Machine-learning estimates, not calculations

According to ML-predicted HSE06, a vacancy of Si next to interstitial Ni in diamond cubic Si (Fd-3m) (remark: shallow levels aren't counted) has a transition level above valence band (-1/-2) of 0.97 eV.

At the ML-estimated HSE06 level, a defect pair of a Ba atom occupying a Si lattice site and an Al atom occupying a Si lattice site in low quartz (silicon dioxide) (remark: shallow levels aren't counted) shows a transition level above valence band (+1/0) of 1.46 eV.